ScSi7Pt3 (R-3c, #167) has an ML-estimated lattice constant c of 10.4 Å. HoCoAl4 has an ML-estimated polycrystalline shear modulus of 75 GPa. CsReBr4O2 has an ML-estimated volume per atom V₀ of 30 Å³. OMn2 has an ML-estimated C11 of 213 GPa. SrGa (Pnma, #62) has an ML-estimated enthalpy of formation from the elements of -0.53 eV per atom. RuZn4 has an ML-estimated volume per atom V₀ of 14.5 Å³. Mo0.17Se2W0.83 has an ML-estimated band gap of 1.51 electron-volts. Ba4C5 (Pbam, #55) has an ML-estimated bulk modulus of 30.2 GPa. Lu2Al15Pd3Au2 has an ML-estimated Debye temperature of 402 K. Li0.9Na0.1InS2 has an ML-estimated band gap of 2.79 electron-volts. Fe2ScGa has an ML-estimated enthalpy of formation from the elements of -0.24 eV per atom. Ca1.15Ni0.85SiO4 has an ML-estimated band gap of 4.56 electron-volts.